Al0.0625Ga0.9375As0.5625Sb0.4375/AlP0.75As0.25 heterojunction on InP(001) / ML-HSE06 + SOC (remark: this method failed a lab check) / valence band offset (Al0.0625Ga0.9375As0.5625Sb0.4375 relative to AlAs0.25P0.75): 0.91 eV
barium monoxide (P63/mmc, No. 194), point defect F_O / ML-HSE06 hybrid DFT (remark: further charges may be stable) / (0/−1) CTL above the VBM: 4.15 eV
NaTaO3/SrSnO3 heterojunction on Sr0.5Pb0.5ZrO3(001) / an ML model of a dielectric-dependent hybrid + SOC (remark: this method failed a lab check) / conduction band offset (SrSnO3 relative to NaTaO3): -0.35 eV
Mg2N2Zr (P-3m1, No. 164), (0001) face / ML-r2SCAN meta-GGA / work function φ: 4.12 eV
C16H24CaN6O10S4 (P-1, No. 2) / ML-r2SCAN+rVV10 / hole effective mass: 11.5 m_0
strontium sulphate (Cmcm, No. 63) / ML-r2SCAN meta-GGA / me*: 0.51 m_0
KSbTe3Zn (P21/m, No. 11) / ML-r2SCAN meta-GGA / optical permittivity ε_opt: 9.8
AlCrTa (P-6, No. 174) / ML-r2SCAN meta-GGA / predicted electronic band gap: 0.00 eV
AlSn7 (Fm-3m, No. 225), (110) face / ML-r2SCAN meta-GGA / work function φ: 4.23 eV
S3SrV (Cmc21, No. 36), (221) face / ML-r2SCAN meta-GGA / ionization potential (IP): 4.74 eV
Ca14NaO32Ru (Imm2, No. 44), point defect Ca_Ru / ML-HSE06 hybrid DFT (remark: further charges may be stable) / (+1/0) CTL above the VBM: 0.84 eV
Ga2Ir2Sn3Y2 (Pm-3m, No. 221) / ML-DFT-LDA / rigidity modulus: 43.9 GPa
Rb4SrU3O12 (Im-3m) / ML-r2SCAN meta-GGA / hole effective mass: 2.35 m_0
Pt3Ge2 (Cmcm), (110) surface / ML-r2SCAN meta-GGA / r²SCAN adsorption energy of CO: -1.00 eV
SrY3Si4 (Pmmn) / ML-r2SCAN meta-GGA / rigidity modulus: 55 GPa
niobium(IV) carbide (Fm-3m, No. 225), carbon–niobium anti-site defect pair, charge: 0 / ML-r2SCAN meta-GGA / energy required to interchange two atoms on nearby lattice sites: 14.81 eV
CoIn5Pd (P4/mmm, No. 123), (113) face / ML-r2SCAN meta-GGA / surface energy: 0.80 J m-2
AgLaSe2 (P212121, No. 19), silver–lanthanum anti-site defect pair, charge: 0 / ML-r2SCAN meta-GGA / energy required to interchange two atoms on nearby lattice sites: 1.63 eV
dipotassium ditungstate (P21/c, No. 14) / ML-r2SCAN meta-GGA / static relative permittivity: 16.8
barium zinc divanadate (P21/c, No. 14) / ML-r2SCAN meta-GGA / optical permittivity ε_opt: 3.70
aluminum containing dissolved lanthanum at 650 kelvin / ML-r2SCAN meta-GGA / grain boundary segregation free energy: -1.80 eV
RbBr(100)/orthorhombic CsPbBr3(010) / ML-r2SCAN+rVV10 (remark: this method failed a lab check) / interfacial work of separation: 0.33 J m-2
Ag2Ga2SeS3 (C2), N on Se's site, in the growth that favours it most / ML-r2SCAN with HSE06 band edges (remark: further charges may be stable) / formation energy with the Fermi level at midgap: 2.51 eV
amorphous As–Sb–Se (39 at.% As, 35 at.% Sb and 26 at.% Se) / ML-r2SCAN+rVV10 (remark: a learned potential made the glass) / density (d): 5.37 g cm⁻³
amorphous In–Cu–Te (46 at.% In, 39 at.% Cu and 15 at.% Te) / ML-r2SCAN meta-GGA (remark: a learned potential made the glass) / static dielectric constant: 23.2
crystalline W3MoC4 on top of a-HfSiO4, interfacial oxygen 4.5 nm⁻² / ML-r2SCAN meta-GGA (remark: a learned potential made the glass; this method failed a lab check) / gate electrode EWF: 5.53 eV
CeInPd2 (P63/mmc, No. 194) / ML-r2SCAN meta-GGA / compression modulus: 91 GPa
Ag2Ge2ScY (P3m1, No. 156) / ML-r2SCAN meta-GGA / plasma frequency ωp: 1.47 eV
MgN2Ta (I41/amd, No. 141) / ML-HSE06 hybrid DFT / predicted electronic band gap: 0.00 eV
amorphous Ge–Te–S (44 at.% Ge, 43 at.% Te and 13 at.% S) / ML-HSE06 hybrid DFT (remark: a learned potential made the glass) / predicted bandgap without tail states: 1.37 eV
amorphous Ge15Se16Te69 / ML-r2SCAN+D3 (remark: a learned potential made the glass) / predicted bandgap without tail states: 1.01 eV
amorphous Ge–Si–S (24 at.% Ge, 35 at.% Si and 41 at.% S) / ML-r2SCAN+rVV10 (remark: a learned potential made the glass) / ΔEf: -0.24 eV/atom